Compound; Space group; System; Theory; Remark; Result
monoclinic BeTiB; C2/m; (101) face; ML-r²SCAN; -; surface energy 2.89 J/m²
monoclinic V₂CaBaTe₂O₁₂; Pc; -; ML-r²SCAN; without LO-TO splitting; top optical phonon 849 cm⁻¹
Cu(001) on CaMoO₄(001); -; -; ML-r2SCAN+rVV10 with HSE06 band edges; -; electron barrier 0.53 eV
NiO(100) [Fm3̄m] deposited on Pr₂O₃(0001) [P3̄m1]; -; -; ML-r2SCAN+rVV10 with HSE06 band edges; 4f levels left out; valence offset (film less substrate) 0.88 eV